ML ZrS3 supported on Cd(10-10) by ML-r2SCAN+rVV10 with HSE06 band edges (remark: this method failed a lab check) → n-type barrier height 0.0 eV
interface of GaSb0.25As0.75 with Al0.5In0.5As, (001) orientation, at the in-plane lattice constant of GaAs by ML-HSE06 with spin–orbit coupling (remark: this method failed a lab check) → hole barrier from GaAs0.75Sb0.25 into In0.5Al0.5As 0.5 eV
CaC2O4 (space group Pmna), Cl on O's site by ML-DD-RSH-CAM (remark: further charges may be stable) → (+/0) thermodynamic transition level above the valence band edge 4.5 eV
Ti4WIr3 (space group I422, tetragonal) by ML-DFT-r2SCAN → ħω_p 3.3 eV
rhodium containing dissolved platinum at 650 kelvin by ML-DFT-r2SCAN → free energy change per solute atom on segregation from the bulk to grain boundaries -0.2 eV
Cs2RbNdTa2O8 (space group P-1, triclinic) by ML-HSEsol (remark: 4f levels left out) → estimated E_gap 5.8 eV
tetragonal YSi2(001) on top of fcc Cu(100), fit 4 by ML-r2SCAN+rVV10 (remark: this method failed a lab check) → W_sep 2.9 J/m²
a-Al2O3 with a MoW metal gate by ML-DFT-r2SCAN (remark: a learned potential made the glass) → W_sep (unrelaxed) 2.3 J/m²
HgBe2S3 (space group Fdd2, orthorhombic) by ML-DFT-r2SCAN (remark: without LO-TO splitting) → highest phonon wavenumber at q = 0 (without LO–TO splitting) 586 cm-1
Hg3NiTiO6 (space group Imma, orthorhombic), at 300 K by ML-r2SCAN+U → phonon thermal conductivity of the isotopically pure crystal 2.8 W/mK
Sr(001) on CaF2(111) (fluorite structure) by ML-r2SCAN+rVV10 (remark: this method failed a lab check) → W_sep 0.3 J/m²
La2HfBi4 (space group P-4m2), (112) surface by ML-DFT-r2SCAN → surface formation energy 0.7 J/m²
a-Ge6Sb55Te39 by ML-r2SCAN+rVV10 (remark: a learned potential made the glass) → Young's modulus 25 GPa
YCuZnGe2 (space group I-4m2, tetragonal) by ML-DFT-r2SCAN → ħω_p 3.9 eV
LiAg2SbS4 (space group I-42m, tetragonal), Va_S^{×} defect, S-rich by ML-r2SCAN+rVV10 → energy of formation 1.0 eV
Mg4Zn6BAs3Se7 (space group P21), at 300 K by ML-r2SCAN+rVV10 → phonon thermal conductivity of the isotopically pure crystal 8 W/mK
AgHg3Hf3NbO12 (space group R-3, rhombohedral) by ML-DFT-r2SCAN → modulus of rigidity 67 GPa
GaSe2 (101) surface (space group P4/mmm, tetragonal), from the bulk band edges by ML-DFT-HSE06 → ionization potential 5.8 eV
Mg3BN3 (space group P4/mmm, tetragonal), Be_B defect, in the growth that favours it most by ML-r2SCAN with HSE06 band edges (remark: further charges may be stable) → defect formation energy E^f for a mid-gap Fermi level 0.3 eV
ordered Ca1.5Sr1.5PN (space group P63/mmc, hexagonal) by ML-DFT-HSE06 → estimated E_gap 1.9 eV
Ag (space group P63/mmc), dilute Sn solute by ML-DFT-r2SCAN → solution energy E_sol (elemental solute reference) 0.0 eV
ScB3 (space group P6/mmm, hexagonal), Va_B^{×} defect, B-rich by ML-DFT-r2SCAN → energy of formation 1.9 eV
P-6m2 TaN(11-20) on Fm-3m YH2(111) by ML-r2SCAN+rVV10 (remark: this method failed a lab check) → W_sep 2.6 J/m²
a-As40Ga6S29Sb16Te9 by ML-DFT-HSE06 (remark: a learned potential made the glass) → estimated band gap E_g excluding band-tail states 1.7 eV
a-SiO2/a-HfO2 (oxide layer: 75% Mo + 25% Ba) by ML-DFT-r2SCAN (remark: a learned potential made the glass; this method failed a lab check; the HfO2 is largely crystalline) → Vth change -0.67 V
Pm-3m LaPd3(111) on P-3m1 HfSe2(0001) by ML-r2SCAN+rVV10 with HSE06 band edges (remark: this method failed a lab check) → n-type barrier height 0.2 eV
Mg4GeS5 (space group R-3m) by ML-r2SCAN+rVV10 (remark: without LO-TO splitting) → highest phonon wavenumber at q = 0 (without LO–TO splitting) 362 cm-1
Ni2Au2Zn3 (space group C2/m, monoclinic) by ML-DFT-r2SCAN → formation enthalpy -0.2 eV atom⁻¹
Sr2Ca12Ag3Pd3O24 (space group P-1, triclinic) by ML-DFT-r2SCAN → estimated E_gap 0.1 eV
NaAsTe2 (space group I41md, tetragonal) by ML-DFT-HSE06 → total (electronic + ionic) dielectric constant 48
BaMgWO5 (space group P21/c, monoclinic), paired Mg-on-W and W-on-Mg antisites, charge: 0 by ML-DFT-r2SCAN → defect formation energy E_form of a closely spaced antisite pair 3.3 eV
a-Hf0.8Sr0.2O1.1N0.47 in contact with InAlAs2 by ML-r2SCAN with hybrid band edges (remark: a learned potential made the glass; this method failed a lab check) → conduction band offset (Hf0.8Sr0.2O1.1N0.47 relative to InAlAs2) 1.5 eV